Estimates, from a fitted model

Columns: ML-estimated energy gap [eV]; ML-estimated total thermal conductivity [W m⁻¹ K⁻¹]; ML-estimated melting point [kelvins]; ML-estimated shear modulus [GPa]
P0.92Ge0.08Te3Pb: 0.73, 0.68, 820, 11.3
Nb0.1As0.9Se2: 1.4, 1.30, 680, 10.9
Ge0.9Al0.1O2: 5.0, 9.6, 1400, 41.3
Bi2Se0.98S0.02I2O11: 3.7, 0.90, 860, 22.2
Ba3PN: 1.1, 1.06, 1300, 16.7
Ti0.92Ge0.08O2: 3.3, 4.55, 1800, 83
AlAs0.4Sb0.6: 1.7, 21.7, 1400, 35.7
I0.85F0.15: 1.3, 0.57, 320, 5.0
Na1.9Tl0.1Ga2MoS6: 2.3, 1.66, 1000, 14.3
Nb1.96O13Sb0.04Te4: 3.2, 1.79, 1200, 29.9
PbCdGeS4: 2.2, 0.82, 1100, 18.4
Pr3Se2NO (space group C2/m, No. 12): 2.1, 2.09, 1900, 36.4
RbMgI3: 4.6, 0.52, 740, 7.2
Al3Tl3Cd2Te6Se2: 1.5, 0.435, 1100, 14.0
Ba2Mn2As2O: 0.78, 2.05, 1500, 31.3
CdB2S4: 3.5, 3.22, 1100, 28.6
GdN2 (gadolinium nitride): 1.1, 8.1, 1900, 82
InSeCl: 2.7, 1.85, 910, 12.2
Ge6Cl2O11: 4.9, 7.1, 1300, 33.8
ErSbO4: 4.3, 5.6, 2000, 71
Ba3Cu2IrS2O13: 1.9, 1.94, 1400, 27.1
Ca2VPO3: 0.78, 2.79, 1900, 56
RhP4 (rhodium phosphide): 0.43, 19.8, 1500, 97
Sn0.83V0.124Sc0.031S2 (tin vanadium scandium sulfide): 1.7, 2.01, 1000, 18.6